# Surrogate-model predictions (not first-principles results)

CdBe$_3$Na$_{14}$F$_{22}$ (P$\bar{1}$) by ML-HSE06 => estimated least direct gap 7.82 eV
V$_3$MgO$_6$ (Immm) by ML-r2SCAN+rVV10 => estimated least direct gap 0.37 eV
Os$_2$Rb$_4$OBr$_{10}$ (I4/mmm) by ML-r2SCAN+rVV10 => estimated least direct gap 0.57 eV
TcMoCsO$_7$ (Pmn2$_1$) by ML-r2SCAN+U => estimated least direct gap 3.06 eV
Zn$_2$Mn$_3$Te$_2$S$_6$O$_5$ (R$\bar{3}$) by ML-HSE06 => estimated least direct gap 2.23 eV
Mo$_4$Se$_4$S$_3$ (Amm2) by ML-r2SCAN => estimated least direct gap 0.94 eV
ordered Ba$_{0.5}$Ca$_{1.5}$O$_3$ (P4/nmm) by ML-HSE06 => estimated least direct gap 4.17 eV
AlK$_2$H$_5$ (C2/c) by ML-HSE06 => estimated least direct gap 4.26 eV